Predictions of a model fitted to DFT for real and hypothetical materials (not simulated directly).

Crystal, Symmetry, Functional, "ħω_p,min [eV]"
Si2Ni3Sb24Ir25, I4/mmm, ML-r2SCAN, 2.00
Y5Zn, Cm, ML-r2SCAN, 1.05
Ba2CuNP, Pmmn, ML-r2SCAN+rVV10, 0.59
Co3RhSc8, C2/m, ML-r2SCAN+rVV10, 1.40
NbCo2Os, P-4m2, ML-r2SCAN, 3.87
CeHf2Mn6Ni4N7, Cmcm, ML-r2SCAN, 0.85
Mg9Ag2Te, P4/mmm, ML-r2SCAN, 4.74
ScGeON, P4/mmm, ML-r2SCAN, 1.79
ScPdAl3, Pnma, ML-r2SCAN, 2.26
TaV3Pd4Ru4, Cm, ML-r2SCAN, 2.39
Pr3Ni15PtAu4, Cmcm, ML-r2SCAN, 2.63
La4MgIn3, R-3m, ML-r2SCAN, 2.24
NaZn2MnS4, I-42m, ML-r2SCAN, 1.16
Co9Sn2Se, P4/mmm, ML-r2SCAN, 3.22
Mn6Ge5, I41md, ML-r2SCAN, 1.56
In6AgBi2Te3S8, P1, ML-r2SCAN+rVV10, 0.44